formula	theory	remark	ρ [g/cc]
amorphous SiO₂-P₂O₅-Al₂O₃ (17.4 mol% P₂O₅ and 11.6 mol% Al₂O₃, balance SiO₂)	ML-r2SCAN+rVV10	a learned potential made the glass	2.32
amorphous Si₂₀.₈La₁₁.₅Al₃.₆O₆₄.₂	ML-r2SCAN+rVV10	a learned potential made the glass	3.89
amorphous Ta₁₈.₈Bi₆.₆Al₃.₁Nb₂.₈O₆₈.₇	ML-r2SCAN+rVV10	a learned potential made the glass	7.26
amorphous Au51Al32Si17 oxynitride with 50% N	ML-r2SCAN+rVV10	a learned potential made the glass	6.84
amorphous Ta₁₄.₆B₁₃.₅Zn₇.₅O₆₄.₃	ML-r2SCAN+rVV10	a learned potential made the glass	5.64
amorphous cobalt-germanium-antimony-tellurium (21 at.% Co, 20 at.% Ge, 23 at.% Sb and 36 at.% Te)	ML-r2SCAN+rVV10	a learned potential made the glass	6.07
amorphous aluminum-niobium-tungsten-selenium (36 at.% Al, 31 at.% Nb, 16 at.% W and 17 at.% Se)	ML-r2SCAN+rVV10	a learned potential made the glass	7.43
cobalt-hafnium-tantalum-silicon glass (39 at.% Co, 19 at.% Hf, 9 at.% Ta and 33 at.% Si)	ML-DFT-r2SCAN	a learned potential made the glass	10.03
amorphous As33Sn13Ge18Ag36	ML-r2SCAN+rVV10	a learned potential made the glass	7.03
amorphous Ti35Hf35Mo30 oxide	ML-r2SCAN+rVV10	a learned potential made the glass	6.13
amorphous iron-boron-phosphorus (58 at.% Fe, 22 at.% B and 20 at.% P)	ML-DFT-r2SCAN	a learned potential made the glass	6.51
amorphous Zr40La33Bi27 oxide	ML-r2SCAN+rVV10	a learned potential made the glass	6.58
amorphous yttrium-boron (45 at.% Y and 55 at.% B)	ML-DFT-r2SCAN	a learned potential made the glass	4.26
amorphous In₂₂.₄Al₁₃.₂B₄.₄O₆₀	ML-r2SCAN+rVV10	a learned potential made the glass	5.36
amorphous Al46Fe28Si26 oxide	ML-r2SCAN+rVV10	a learned potential made the glass	3.32
amorphous Si54Zr23Na23 oxynitride with 45% N	ML-r2SCAN+rVV10	a learned potential made the glass	3.42
amorphous Si₁₁.₁Y₁₀.₃Sr₉.₁La₉.₁O₆₀.₄	ML-r2SCAN+rVV10	a learned potential made the glass	4.69
amorphous Nb₁₉.₅Hf₇.₁Li₂.₅Ta₁.₉O₆₉	ML-r2SCAN+rVV10	a learned potential made the glass	5.46
amorphous Si₂₈Zr₃Ti₂.₃O₆₆.₇	ML-r2SCAN+rVV10	a learned potential made the glass	2.50
cobalt-tantalum-phosphorus glass (68 at.% Co, 7 at.% Ta and 25 at.% P)	ML-DFT-r2SCAN	a learned potential made the glass	8.92
amorphous Si₁₆.₆Al₇.₆Ta₆Nb₃O₆₆.₉	ML-r2SCAN+rVV10	a learned potential made the glass	3.56
amorphous Ta51B35Al14	ML-DFT-r2SCAN	a learned potential made the glass	12.18
amorphous Ta71Co14Si8Y7	ML-DFT-r2SCAN	a learned potential made the glass	13.83
amorphous Al₂₈.₄Sc₁₁.₆O₆₀	ML-r2SCAN+rVV10	a learned potential made the glass	3.34
amorphous Sn₁₅.₃W₈Zr₇.₄O₆₉.₃	ML-r2SCAN+rVV10	a learned potential made the glass	6.23
amorphous antimony-tellurium-selenium (45 at.% Sb, 32 at.% Te and 23 at.% Se)	ML-r2SCAN+rVV10	a learned potential made the glass	5.67
amorphous antimony-sulfur (28 at.% Sb and 72 at.% S)	ML-r2SCAN+rVV10	a learned potential made the glass	3.51
amorphous La56Ge28W16 oxide	ML-r2SCAN+rVV10	a learned potential made the glass	5.97
amorphous Hf₁₉Si₇Zr₇.₃O₆₆.₇	ML-r2SCAN+rVV10	a learned potential made the glass	7.07
amorphous Te₁₉.₉Nb₉.₉La₂.₂O₆₇.₉	ML-r2SCAN+rVV10	a learned potential made the glass	5.26
iron-tantalum-phosphorus glass (50 at.% Fe, 34 at.% Ta and 16 at.% P)	ML-DFT-r2SCAN	a learned potential made the glass	11.45
amorphous La₂₂.₇Zr₁₉.₃O₂₉N₂₉	ML-r2SCAN+rVV10	a learned potential made the glass	5.85